To the reader: each result here is what a machine-learned model estimates the named functional would give, not a calculation or measurement. Some random noise has been added.

ML-predicted r2SCAN | an overlayer of Sb(0001) on LaGaO3(120) (orthorhombic perovskite structure) with S impurities at 5.4e14 cm⁻² at the buried interface (remark: not checked against measurements) | relaxed work of adhesion | about 0.23 J/m²
ML-predicted r2SCAN puts the interfacial dopant segregation energy for interstitial Sc at the interface that Si(111) forms with Ru (remark: an idealized interface) at about -2.48 eV.
This section concerns a complex of one vacancy and four Sn on adjoining lattice sites in Si (Fd-3m) after capturing an interstitial C atom (remark: all defects neutral), whose incremental interstitial binding energy in ML-predicted HSE06 is about 4.05 eV.
The value we adopt for the ML-predicted r2SCAN work of adhesion (energy per area to part the interface into relaxed surfaces, leaving the impurity where the energy is lower) of the Co(0001)-on-TiO2(101) (rutile structure) interface carrying Zr at a coverage of 0.47 ML (remark: not checked against measurements) is about 2.58 J/m².
The ML-predicted HSE06 number for the binding energy (cost of moving the two defects far apart, all species neutral) of monolayer MoSe2 containing a single Ru adatom and an adsorbed Ni atom as nearest neighbours is 2.4 eV.
The ML-predicted HSE06 prediction for the total cluster binding energy of the vacancy-centred AsBi2V cluster in Ge (remark: all defects neutral) is about 4.7 eV.
The value we adopt for the ML-predicted r2SCAN energy of segregation (dopant at the optimal interface site minus dopant in the semiconductor) of an interstitial N atom at the plane of contact between W and Ge(111) (remark: an idealized interface) is -2.0 eV.
The table lists the ML-predicted HSE06 defect-defect binding energy for the Ta_i defect adjacent to Be at a site normally held by Ga in GaP (F-43m) (remark: all defects neutral) as 2.61 eV.
